Estimates, from a fitted model

For each compound: ML-estimated thermal conductivity k [W/(m K)]; ML-estimated average atomic volume [Å³]; ML-estimated highest phonon frequency [cm⁻¹]; ML-estimated formation enthalpy [eV/atom]
monoclinic Tb₂Sb₅ (terbium antimonide) (P2₁/m): 9 27.3 170 -0.75
BaTl₂O₄ (barium thallium oxide): 1.8 15.74 560 -1.50
YPd₀.₂F₀.₈Sb: 11 21.4 320 -2.24
Rb₃Ho₂Ag₅S₇ (rubidium holmium silver sulfide): 0.64 24.4 300 -1.19
Ca₀.₅Sr₀.₅F₂ (calcium strontium fluoride): 4.4 14.88 350 -4.24
CdSnSb₂ (cadmium tin antimonide): 3.4 33.9 190 -0.05
CuGeSe₂: 3.1 22.3 270 -0.31
GaHgI₂Cl₃: 0.45 33.5 370 -0.89
Cr₄P₃ (chromium phosphide): 5.8 12.76 440 -0.53
AgBiTeO: 0.61 21.3 370 -0.60
RuGe₂ (ruthenium germanide): 6.1 15.29 310 -0.27
Ag₂PtF₆ (silver platinum fluoride): 0.9 14.01 580 -1.38
Na₂TiO₃ (sodium titanium oxide): 2.9 13.04 770 -2.68
Ba₀.₆₅Sr₀.₃₅F₂ (barium strontium fluoride): 3.1 18.43 320 -4.19
Ga₀.₈₈B₀.₁₂N: 16 10.86 860 -0.73
Nd₀.₀₁Tm₀.₉₉AsO₄: 9 12.72 900 -2.72
Ag₄OSe: 0.47 17.65 410 -0.20
AgCl₀.₁I₀.₉: 0.18 31.7 160 -0.32
cubic Cd₀.₂₇Mn₀.₇₃Te (cadmium manganese telluride) (F4̄3m): 2.1 31.5 190 -0.50
LiAgSb (lithium silver antimonide): 28 20.8 270 -0.29
Mg₂SnCN₄: 6.9 12.63 1900 -0.60
Ho₆TlVSi₆O₂₄: 2.7 12.93 1100 -3.37
Ge(PO₄)F: 4.5 12.03 1200 -2.37
NdTe₃Ge: 0.68 31.4 240 -0.91